Surrogate-model predictions

[surrogate r2SCAN+rVV10] Fddd TiGe2(010) on Fm-3m Mg2Ge(110) (remark: this method failed a lab check: work of separation): W_sep = 1.4 J m⁻²
[surrogate r2SCAN+rVV10] Pnma Cr3C2(101) on I41/a SrWO4(101) (remark: this method failed a lab check: work of separation): W_sep = 0.95 J m⁻²
[surrogate r2SCAN+rVV10] CaGeN2(001) [I-42d] with a BiFeO3(11-20) [R3c] overlayer: W_sep = 2.62 J m⁻²
[surrogate r2SCAN+rVV10] SrPd5(0001) [P6/mmm] with a Pd2Si(0001) [P-62m] overlayer: W_sep = 3.83 J m⁻²